Surrogate-model predictions for known or invented materials (not simulated directly):

[ML-r2SCAN+rVV10] In3Fe4Ag3Sb8Te6 in C2/m, (20-1) surface: specific surface energy = 0.61 J m-2